Estimates, from a fitted model

For each compound: ML-estimated thermal conductivity [W/(m K)]; ML-estimated T_m [K]; ML-estimated highest phonon frequency [cm⁻¹]; ML-estimated H_V [GPa]; ML-estimated formation enthalpy [eV/atom]
K₂PdS₂ | 2.2 1120 340 1.72 -1.07
LiY₀.₂Lu₀.₈F₄ (I4₁/a, #88) | 4.0 1121 500 2.57 -4.03
CuZr0.5Sn1.5S4 | 1.1 1105 350 2.30 -0.75
LiNdSeO | 3.1 1700 500 3.96 -2.62
NH₅FeAs₃O₁₀ | 1.7 704 2100 2.34 -1.18
nickel monoiodide (NiI) | 13 927 240 1.34 -0.23
GdNaTe2 | 1.4 1515 160 1.22 -1.50
Rb₃Bi₂I₆Cl₃ | 0.24 796 220 0.52 -1.15
Na0.06Li0.94F | 7.2 1021 390 1.06 -3.19
SnPbO₂ | 3.0 1172 490 2.12 -1.38
Y2Zr2O7 | 2.2 2538 780 12.5 -3.84
AlNbMn2 | 18 1756 350 8.5 -0.35
Co₀.₁₅Ga₁.₈₅O₃ | 6.2 1863 770 11.5 -2.18
NbPCl8O | 0.9 373 920 1.21 -1.30
KGd(SeO4)2 | 2.3 1070 910 2.59 -1.78
Hg₀.₅₄Cd₀.₄₆Te | 1.2 1043 150 0.478 -0.32
MgO₄PbSi | 2.2 1457 1000 5.7 -2.59
Mg₁₂Ni₂Pd | 43 907 320 2.79 -0.16
Ag₃SbP₇ | 1.6 1001 460 3.98 -0.06
magnesium germanium phosphide (MgGeP₂) | 21 1318 400 8.0 -0.41
BaSnAs2 (I-42d) | 1.8 1177 230 3.04 -0.70
Mg₂Nb₂SiRh₂O₁₂ | 2.5 1738 920 11.1 -2.45
Cd₂ZnS₃ | 5.6 1584 320 1.48 -0.85
As4Se9 | 1.5 574 290 0.479 -0.09
Rb₂LiAlF₆ | 2.0 1062 570 2.09 -3.52
CaGe0.2Si0.8O3 | 2.4 1772 1100 7.1 -3.25
Ba₆Zn₃NiF₂₀ | 1.7 1342 500 2.22 -3.53
Mg₄GdBi₃O₁₀ | 1.6 1497 690 6.2 -2.37
Cs0.1K0.9F | 2.8 1070 220 0.331 -2.94
GdCu₄P₁₂ | 3.4 1209 480 7.2 -0.38
LuAgW₂O₈ (C2/c, #15) | 2.0 1429 920 5.1 -2.36
LiTbTe₂ | 1.4 1563 210 1.55 -1.47